Estimates for ideal, clean interfaces

According to ML-r²SCAN+rVV10, Fm-3m Au(100) on P-4m2 InGaSb2(100) [zincblende (110)] (remark: this method failed a lab check: work of separation) has a work of separation of 1.47 J/m².